# Output of a DFT surrogate for real and hypothetical materials

We ran ML-r²SCAN on Zr6VCoNi [I4/mmm] and found that its RMS Fermi velocity is 2.09 ×10⁵ m/s.
We ran ML-r²SCAN on CaYInO4 [P21/c] and found that its κ_ph,min is 1.28 W/m·K.
When Cs₆H₄S [Cmcm] is calculated with ML-r2SCAN+rVV10, the estimated lowest direct bandgap is 2.62 eV.
We ran ML-r²SCAN on Sr₂MgCu₄Ga₃ [P4̄m2] and found that its unscreened plasma energy of the conduction electrons is 5.01 eV.
We ran ML-r²SCAN on La2TiSiF14 [P21/c] (at 300 K) and found that its wavenumber below which vibrational modes carry 50% of the heat current is 43.6 cm^-1.
When Hf₅MnSb₂ [I4/mcm] is calculated with ML-r²SCAN, the interband contribution to ε_2 at 0.5 eV is 64.
When Ca6MgAu [P63/mcm] is calculated with ML-r²SCAN, the ratio of absorption cross-section to particle volume for a small sphere suspended in water at wavelengths of 700 to 1350 nm is 5.02 μm²/μm³.
We ran ML-r2SCAN+rVV10 on RbCeZnSe₃ [Cmcm] and found that its electron DOS mass m_de is 14.0 m₀.
We ran ML-r2SCAN+rVV10 on CsAcHgTe₃ [Cm] (evaluated at temperature T = 300 K) and found that its median heat-carrier speed is 1.169 km s⁻¹.
When Sc₄CoNi₂Zn [P1̄] is calculated with ML-r²SCAN, the opaque-surface solar absorptance α_sol is 44.1 %.
When HfP5Zn4 [P4/mmm] is calculated with ML-r²SCAN, the ratio of absorption cross-section to particle volume for a small sphere suspended in water at wavelengths of 400 to 700 nm is 11.8 μm²/μm³.
When CsBi(MoO4)2 [P-3] is calculated with ML-r2SCAN shifted to the HSE06 gap, the index of refraction n for 589 nm light is 1.94.
When LuAcH₆ [R3̄m] is calculated with ML-r²SCAN, the c-axis hole mass m_h,c is 0.43 m₀.
When InGaP2S8 [P222] is calculated with ML-r2SCAN+rVV10 and r2SCAN, the polaron-renormalised hole mass is 2.08 m₀.
When ScIr₉Ga₂ [P4/mmm] is calculated with ML-r²SCAN, the interband contribution to ε_2 at 0.5 eV is 94.
We ran ML-r2SCAN+U on MgCrZn(CuO₄)₂F₂ [P1̄] (evaluated at temperature T = 300 K) and found that its median phonon MFP for thermal transport is 14.4 nm.